Approximate values from a learned model for real and hypothetical materials:

Compound  Space group  Theory  Elastic constant (C44) [GPa]
Mg3GeTe  R3m  ML-r2SCAN+rVV10  25